Output of a DFT surrogate for possibly hypothetical materials (not simulated directly)

ML-r²SCAN predicts that RhCu₂Si₅ in I4/mmm has an elastic constant (C33) of 219 GPa.

ML-r²SCAN predicts that Mn₅Mg₂ in C2/m has an elastic constant (C33) of 121 GPa.

ML-r²SCAN predicts that Ba₆Cu₃PdO₆F₈ in P-4m2 has an elastic constant (C33) of 122 GPa.

ML-r²SCAN predicts that LiMg₅In₄ in P-1 has an elastic constant (C33) of 71 GPa.